Estimates for ideal, clean interfaces

B32 LiGa (110) on monoclinic SrBiO3 (010) was studied in ML-estimated r2SCAN+rVV10 (remark: this method failed a lab check: work of separation), where its work of separation equals 2.8 J/m^2.